Machine-learning estimates, not calculations

Task: estimate the ML-predicted r²SCAN+rVV10 result for Rh2O3 (100)/AlN (11-20).
Answer: work of separation 3.94 J/m²

Q: What does ML-predicted r²SCAN+rVV10 give for HgI2 (001)/AlGaAs2 (100) [zincblende (110)]?
A: The work of separation is 0.19 J/m².

Task: estimate the ML-predicted r²SCAN+rVV10 result for BaAg2 (112)/hexagonal NbN (10-10).
Answer: work of separation 1.63 J/m²

Task: estimate the ML-predicted r²SCAN+rVV10 result for Ru(0001) on B-ended TaB2(0001) (aluminium diboride structure) (remark: this method has passed no lab check, and failed one on pairs that react).
Answer: work of separation 4.64 J/m²

Q: What does ML-predicted r²SCAN+rVV10 give for Cu2ZnGeSe4 (001)/Ag2SO4 (011)?
A: The work of separation is 0.77 J/m².

Task: estimate the ML-predicted r²SCAN+rVV10 result for WP2 (010)/ThNi2 (0001).
Answer: work of separation 3.98 J/m²

Task: estimate the ML-predicted r²SCAN+rVV10 result for KZnF3 (110)/ZnAl2O4 (110).
Answer: work of separation 2.22 J/m²

Task: estimate the ML-predicted r²SCAN+rVV10 result for LaMg3 (111)/Li2AgSb (110) (remark: this method failed a lab check: work of separation).
Answer: work of separation 1.4 J/m²

Task: estimate the ML-predicted r²SCAN+rVV10 result for PdCoO2 (0001)/Co2MnGa (110).
Answer: work of separation 5.01 J/m²

Q: What does ML-predicted r²SCAN+rVV10 give for YSi (010)/Bi2Te2S (0001) (remark: this method failed a lab check: work of separation)?
A: The work of separation is 1.22 J/m².

Q: What does ML-predicted r²SCAN+rVV10 give for ScPt (110)/Rb2S (110) (remark: this method failed a lab check: work of separation)?
A: The work of separation is 0.88 J/m².

Task: estimate the ML-predicted r²SCAN+rVV10 result for AuSn4 (001)/HfSiO4 (100) (remark: this method failed a lab check: work of separation).
Answer: work of separation 0.57 J/m²

Task: estimate the ML-predicted r²SCAN+rVV10 result for Pd4Se (110)/Pt (100).
Answer: work of separation 3.89 J/m²

Q: What does ML-predicted r²SCAN+rVV10 give for K2PdCl4 (001)/BeS (100)?
A: The work of separation is 0.54 J/m².

Q: What does ML-predicted r²SCAN+rVV10 give for Ru (10-10)/RuIn3 (001) (remark: this method failed a lab check: work of separation)?
A: The work of separation is 3.17 J/m².

Task: estimate the ML-predicted r²SCAN+rVV10 result for Cu3Ge (100)/Pd4Se (100).
Answer: work of separation 3.19 J/m²